Estimates, from a fitted model

For each compound: ML-estimated linear thermal expansivity [10⁻⁶ K⁻¹]; ML-estimated formation energy [eV atom⁻¹]; ML-estimated volume per atom [Å³ per atom]; ML-estimated Debye characteristic temperature [K]
Bi2 Pr1 | 15.7 -0.80 30.7 160
Zn₀.₁₈Co₂.₈₂O₄ (Fd3̄m, no. 227) | 8.9 -1.38 9.36 550
Ni₀.₉Cd₀.₁As | 13.4 -0.31 14.80 330
C1 N2 Ti1 | 10.6 -0.73 10.64 570
S1 Sn6 | 17.2 -0.17 27.0 180
B2 Si1 Ti5 (I4/mcm, no. 140) | 9.2 -0.72 13.48 650
Bi1 Lu1 O3 | 9.5 -2.52 14.73 280
YPtGe₂.₉₇Si₀.₀₃ | 12.2 -0.73 18.93 270
TaO₃ (tantalum trioxide) | 3.4 -2.91 12.17 410
LaSe13 (Fm-3c) | 19.4 -0.31 28.3 170
Ge₀.₈₉₆₉Sn₀.₀₉₉₇Te | 15.2 -0.22 27.8 210
Be1 Cl5 Cs3 | 38.1 -2.19 33.1 150
Tb₀.₉Nd₀.₁Br₃.₁ | 25.1 -2.19 31.2 150
Ca3W2N6 | 9.0 -1.01 14.51 380
Cs1 Gd1 O8 W2 | 12.1 -2.69 14.64 280
Hf5 Si3 | 8.8 -0.85 18.22 350
Lu1 O3 Tm1 | 8.2 -3.91 13.55 390
HfC₀.₄₇Co₀.₄₇ | 6.7 -0.66 14.87 340
Sr4ErZn3B3O13 | 10.0 -2.89 12.62 400
As1 Sc3 Se2 | 12.9 -1.79 20.2 350
I4 Mn2 Si1 | 23.9 -0.60 33.3 130
Fe2 Si1 Te5 | 16.6 -0.22 24.8 200
Mo3Rh0.52Au0.48 | 7.6 0.00 15.48 350
Cr1 Fe1 Hf2 O12 P2 | 3.6 -2.85 12.42 470